Machine-learning estimates for known or invented materials

| crystal | space group | case | functional | result |
|---|---|---|---|---|
| Y8Ir3PSb4 | P1 | - | ML-r²SCAN+rVV10 | bare plasma frequency ωpl 1.59 eV |
| CaHf3Mo2C3N | P63/mmc | (10-15) surface | ML-r²SCAN | vacuum work function 3.42 eV |
| YZr₂Zn₃In₂Ga₈ | P4/nmm | - | ML-r²SCAN | bulk modulus B0 84 GPa |
| Gd₉Al₃Zn₇Ni₃PtO₃₇ | P-3 | - | ML-r²SCAN+U | bulk modulus B0 180 GPa |